# Predictions of a model fitted to DFT for materials that may not exist (not calculations)

ML-r2SCAN with HSE06 band edges predicts that the interface between ScSb and ZnS(001) (remark: this method failed a lab check) has an n-type Schottky barrier height of 0.96 eV. ML-r2SCAN with HSE06 band edges predicts that Ti3Pt on β-Ga2O3(100) (remark: this method failed a lab check) has an n-type Schottky barrier height of 0.08 eV. ML-r2SCAN with HSE06 band edges predicts that the interface between MoAl$_{5}$ and Si(110) (remark: this method failed a lab check) has an n-type Schottky barrier height of 0.50 eV. ML-r2SCAN with HSE06 band edges gives VZn3 on H-terminated diamond(001) (remark: this method failed a lab check) an n-type Schottky barrier height of 4.91 eV. ML-r2SCAN with HSE06 band edges predicts that Mo2B on AlSb(110) (remark: this method failed a lab check) has an n-type Schottky barrier height of 0.79 eV. ML-r2SCAN with HSE06 band edges gives ScH2 on CdSe(10-10) (remark: this method failed a lab check) an n-type Schottky barrier height of -0.26 eV. ML-r2SCAN with HSE06 band edges gives the interface between Hf$_{2}$Ni and α-Ga$_{2}$O$_{3}$(0001) (remark: this method failed a lab check) an n-type Schottky barrier height of -0.10 eV. ML-r2SCAN with HSE06 band edges predicts that the interface between Y$_{5}$Ge$_{3}$ and O-terminated diamond(001) (remark: this method failed a lab check) has an n-type Schottky barrier height of 3.79 eV. ML-r2SCAN with HSE06 band edges gives the interface between NiP and GaN(000$\bar{1}$) (remark: this method failed a lab check) an n-type Schottky barrier height of 0.32 eV. ML-r2SCAN with HSE06 band edges predicts that the interface between HfIr$_{3}$ and 4H-SiC(000$\bar{1}$) (remark: this method failed a lab check) has an n-type Schottky barrier height of 1.24 eV. ML-r2SCAN with HSE06 band edges predicts that the interface between ZrVSi and 6H-SiC(000$\bar{1}$) (remark: this method failed a lab check) has an n-type Schottky barrier height of 1.79 eV. ML-r2SCAN with HSE06 band edges gives the interface between WNi$_{4}$ and 6H-SiC(0001) (remark: this method failed a lab check) an n-type Schottky barrier height of 1.29 eV. ML-r2SCAN with HSE06 band edges predicts that the interface between Hf$_{2}$Au and CdTe(001) (remark: this method failed a lab check) has an n-type Schottky barrier height of 0.32 eV. ML-r2SCAN with HSE06 band edges gives the interface between Sc$_{3}$In and Si(001) (remark: this method failed a lab check) an n-type Schottky barrier height of 0.11 eV. ML-r2SCAN with HSE06 band edges predicts that the interface between Ru$_{2}$B$_{3}$ and Si(111) (remark: this method failed a lab check) has an n-type Schottky barrier height of 0.56 eV. ML-r2SCAN with HSE06 band edges predicts that Zr2Ga on GaN(0001) (remark: this method failed a lab check) has an n-type Schottky barrier height of 0.58 eV.